Machine-learning estimates for possibly hypothetical materials (not first-principles results).

crystal  space group  method  remark  result
junction between In0.8125Ga0.1875As and Cd0.8125Mg0.1875S, pseudomorphic on InP(001)  -  ML-HSE06 + spin-orbit coupling  this method failed a lab check  conduction band offset E_c(Cd0.8125Mg0.1875S) − E_c(In0.8125Ga0.1875As) 0.4 eV
α-Ga2O3(0001)/YAg interface  -  ML-r2SCAN with HSE06 band edges  this method failed a lab check  barrier height Φ_Bn 0.0 eV
monolayer antimonene on TiSe2  -  ML-r2SCAN+rVV10 with HSE06 band edges  this method failed a lab check  barrier height Φ_Bn 1.6 eV
monoclinic ThTaNbGeN6  Cm  ML-HSE06  -  predicted E_g 1.9 eV